Formula	Theory	Remark	Result
Sn/In₀.₁₈₇₅Al₀.₂₅Ga₀.₅₆₂₅As interface, strained to In₀.₅Al₀.₅As (001)	ML-HSE06+SOC	this method failed a lab check	hole barrier from Sn into In₀.₁₈₇₅Al₀.₂₅Ga₀.₅₆₂₅As 0.55 eV
Al0.5625Ga0.4375P/Al0.375Ga0.625As0.8125Sb0.1875 on GaP(110)	ML-HSE06+SOC	this method failed a lab check	hole barrier from Al₀.₅₆₂₅Ga₀.₄₃₇₅P into Al₀.₃₇₅Ga₀.₆₂₅As₀.₈₁₂₅Sb₀.₁₈₇₅ -1.24 eV
Ge₀.₇₈₁₂₅Si₀.₂₁₈₇₅/Sn₀.₀₆₂₅Si₀.₉₃₇₅ interface, strained to Si₀.₅Ge₀.₅ (001)	ML-HSE06+SOC	this method failed a lab check	hole barrier from Si₀.₂₁₈₇₅Ge₀.₇₈₁₂₅ into Si₀.₉₃₇₅Sn₀.₀₆₂₅ 0.48 eV
GaAs/Ga₀.₅Al₀.₅P interface, strained to AlAs (001)	ML-HSE06+SOC	this method failed a lab check	hole barrier from GaAs into Al₀.₅Ga₀.₅P 0.59 eV
Hg₀.₁₂₅Cd₀.₈₇₅S₀.₆₂₅Se₀.₃₇₅/Ga₀.₅₆₂₅Al₀.₄₃₇₅As interface, strained to AlAs₀.₆₈₇₅Sb₀.₃₁₂₅ (110)	ML-HSE06+SOC	this method failed a lab check	hole barrier from Hg₀.₁₂₅Cd₀.₈₇₅S₀.₆₂₅Se₀.₃₇₅ into Al₀.₄₃₇₅Ga₀.₅₆₂₅As -0.84 eV
Cd₀.₈₁₂₅Zn₀.₁₈₇₅Te/CdTe interface, strained to CdTe (110)	ML-HSE06+SOC	this method failed a lab check	hole barrier from Zn₀.₁₈₇₅Cd₀.₈₁₂₅Te into CdTe 0.02 eV
Al₀.₃₁₂₅In₀.₆₈₇₅P/Ga₀.₈₇₅Al₀.₁₂₅As interface, strained to GaAs (001)	ML-HSE06+SOC	this method failed a lab check	hole barrier from In₀.₆₈₇₅Al₀.₃₁₂₅P into Al₀.₁₂₅Ga₀.₈₇₅As -0.48 eV
In0.125Al0.625Ga0.25N/Mg0.375Cd0.0625Zn0.5625O on ZnO(0001)	ML-HSE06+SOC	this method failed a lab check	hole barrier from In₀.₁₂₅Al₀.₆₂₅Ga₀.₂₅N into Mg₀.₃₇₅Cd₀.₀₆₂₅Zn₀.₅₆₂₅O 0.01 eV
Al₀.₅₆₂₅Ga₀.₄₃₇₅As₀.₃₁₂₅Sb₀.₆₈₇₅/In₀.₈₇₅Al₀.₀₆₂₅Ga₀.₀₆₂₅Sb interface, strained to In₀.₅Al₀.₅Sb (110)	ML-HSE06+SOC	this method failed a lab check	hole barrier from Al₀.₅₆₂₅Ga₀.₄₃₇₅As₀.₃₁₂₅Sb₀.₆₈₇₅ into In₀.₈₇₅Al₀.₀₆₂₅Ga₀.₀₆₂₅Sb -0.27 eV
AlAs0.875P0.125/Al0.5Ga0.5As on GaSb(001)	ML-HSE06+SOC	this method failed a lab check	hole barrier from AlAs₀.₈₇₅P₀.₁₂₅ into Al₀.₅Ga₀.₅As -0.28 eV
In₀.₅Al₀.₁₈₇₅Ga₀.₃₁₂₅As₀.₃₇₅P₀.₆₂₅/Ge₀.₉₃₇₅Si₀.₀₆₂₅ interface, strained to InP (001)	ML-HSE06+SOC	this method failed a lab check	hole barrier from In₀.₅Al₀.₁₈₇₅Ga₀.₃₁₂₅As₀.₃₇₅P₀.₆₂₅ into Si₀.₀₆₂₅Ge₀.₉₃₇₅ -0.87 eV
Zn0.375Cd0.625Se/In0.3125Al0.6875As on InP(001)	ML-HSE06+SOC	this method failed a lab check	hole barrier from Zn₀.₃₇₅Cd₀.₆₂₅Se into In₀.₃₁₂₅Al₀.₆₈₇₅As -0.58 eV
AlSb/In₀.₇₅Al₀.₂₅As₀.₇₅P₀.₂₅ interface, strained to InP (001)	ML-HSE06+SOC	this method failed a lab check	hole barrier from AlSb into In₀.₇₅Al₀.₂₅As₀.₇₅P₀.₂₅ 0.67 eV
Hg0.4375Cd0.5625S/InP on AlSb(001)	ML-HSE06+SOC	this method failed a lab check	hole barrier from Hg₀.₄₃₇₅Cd₀.₅₆₂₅S into InP -0.46 eV
In0.875Ga0.125As/GaAs on GaAs(001)	ML-HSE06+SOC	this method failed a lab check	hole barrier from In₀.₈₇₅Ga₀.₁₂₅As into GaAs 0.31 eV
In₀.₃₁₂₅Ga₀.₆₈₇₅As₀.₇₅Sb₀.₂₅/Ga₀.₈₇₅In₀.₁₂₅Sb interface, strained to InAs (110)	ML-HSE06+SOC	this method failed a lab check	hole barrier from In₀.₃₁₂₅Ga₀.₆₈₇₅As₀.₇₅Sb₀.₂₅ into In₀.₁₂₅Ga₀.₈₇₅Sb -0.34 eV